# Output of a DFT surrogate for possibly hypothetical materials

BaMn3O7 (R-3), at 300 K / ML-r2SCAN+U / phonon thermal conductivity 13.3 W/mK
AlZr3F15 (#167), T = 300 K / ML-r2SCAN+U / phonon thermal conductivity 3.37 W/mK
Na3Li3Ga2F12 (#230), T = 300 K / ML-r2SCAN+U / phonon thermal conductivity 1.58 W/mK
Ba2LiNi4B2O10 (#2), T = 300 K / ML-r2SCAN+U / phonon thermal conductivity 2.52 W/mK
YAs3O9 (Cc), at 300 K / ML-r2SCAN / phonon thermal conductivity 1.07 W/mK
CaGeS2 (#26), T = 300 K / ML-r2SCAN / phonon thermal conductivity 2.43 W/mK
Ca4RuO6 (#167), T = 300 K / ML-r2SCAN / phonon thermal conductivity 4.9 W/mK
Zn2GeSiN4 (#12), T = 300 K / ML-r2SCAN / phonon thermal conductivity 46 W/mK
KBiTe2 (R-3m), at 300 K / ML-r2SCAN+rVV10 / phonon thermal conductivity 1.59 W/mK
NiScAlO4 (#74), T = 300 K / ML-r2SCAN+U / phonon thermal conductivity 26.0 W/mK
Ba2GaAl3S8 (#6), T = 300 K / ML-r2SCAN / phonon thermal conductivity 1.26 W/mK
Na8SnSb4 (Fd-3m), at 300 K / ML-r2SCAN+rVV10 / phonon thermal conductivity 0.94 W/mK
KTa3O8 (#72), T = 300 K / ML-r2SCAN / phonon thermal conductivity 2.63 W/mK
CaCd3Se4 (#215), T = 300 K / ML-r2SCAN+rVV10 / phonon thermal conductivity 2.24 W/mK
LiCa3Mg3(BO3)3F4 (#160), T = 300 K / ML-r2SCAN / phonon thermal conductivity 3.20 W/mK
K2Nd2MoW3O16 (#43), T = 300 K / ML-r2SCAN / phonon thermal conductivity 1.13 W/mK
Co2HfSiO6 (#146), T = 300 K / ML-r2SCAN+U / phonon thermal conductivity 6.9 W/mK
Gd2Al5Fe3Se4O27 (#99), T = 300 K / ML-r2SCAN / phonon thermal conductivity 6.6 W/mK
TlMnAs3S6 (#159), T = 300 K / ML-r2SCAN / phonon thermal conductivity 0.83 W/mK
LiBaAs (#187), T = 300 K / ML-r2SCAN+rVV10 / phonon thermal conductivity 4.3 W/mK
Ca8N4Se (#216), T = 300 K / ML-r2SCAN / phonon thermal conductivity 2.84 W/mK
ordered Ba0.5Ca0.5F2 (#166), T = 300 K / ML-r2SCAN / phonon thermal conductivity 2.97 W/mK
Ho2ZnB4O10 (#14), T = 300 K / ML-r2SCAN / phonon thermal conductivity 6.3 W/mK
Si8Se2S7O7 (#225), T = 300 K / ML-r2SCAN+rVV10 / phonon thermal conductivity 3.22 W/mK